Estimates, from a fitted model

ML-estimated thermal conductivity k [W/(m K)]:
La4Mg2As5 (P-3m1) | 1.79
LiTeClO$_{5}$ (No. 60) | 2.02
GeAu$_{2}$F$_{8}$ | 1.37
Ta$_{2}$ZnS$_{6}$ | 3.50
Cs$_{4}$MgCl$_{6}$ | 0.52
NaAgSe | 0.78
RbCo2O2 | 3.87
GeTeO (No. 61) | 3.45
Ag$_{4}$Pt$_{3}$ | 119
(NH$_{4}$)$_{2}$ZrOF$_{4}$ | 1.32
Rb5SiP3 | 0.84
Rb$_{3}$VSe$_{4}$ | 0.73
CaBi$_{2}$Cd | 19.8
KAlS2 | 2.34
KLaO$_{8}$Te$_{2}$ | 2.30
YGa3P4 | 5.7
GeS3 | 3.42
NaNdTi2O6 | 1.95
Zn2Ge | 21.4
SiTiO4 | 6.1
CeBTe3 | 1.12
CuGaOSe | 2.39
AlZr$_{3}$Sb | 12.6
MnAsSe$_{3}$ | 3.41
Ge$_{0.44}$Sn$_{0.56}$ | 7.6
La$_{3}$HgFeS$_{7}$ | 1.05
BiPtSr | 10.8
Zr$_{1.12}$Ir$_{0.98}$Sb$_{0.225}$Ga$_{0.675}$ | 6.1
SrMo$_{2}$S$_{2}$O$_{11}$ | 1.78
Ca$_{0.61}$Na$_{0.39}$Fe$_{2}$As$_{2}$ | 2.43
CaGa$_{2}$Sb$_{2}$CO$_{11}$ | 2.58
Gd3HoGeS7 | 0.86